Surrogate-model predictions

ML-predicted DFT-HSE06 predicts that a nearest-neighbor K_{i}–N_{O} pair in monoclinic Ga2O3 has a binding energy (positive if they attract) (between neutral defects) of 2.25 eV. surrogate DFT-HSE06 gives a nearest-neighbor V_{Se}–C_{Zn} pair in ZnSe a binding energy (positive if they attract) (C_Zn(+2) + v_Se(+2) → C_Zn–v_Se(+4)) of -0.85 eV. estimated DFT-HSE06 predicts that a nearest-neighbor Ga_{Hf}–Be_{Zr} pair in ordered Hf0.5Zr0.5O2 [Pc] (an ordered alloy) has a binding energy (positive if they attract) (Fermi level at mid-gap) of 0.05 eV. ML-DFT-HSE06 gives a nearest-neighbor Ga_{P}–As_{In} pair in InP a binding energy (positive if they attract) (Fermi level at the valence band's top) of 0.35 eV.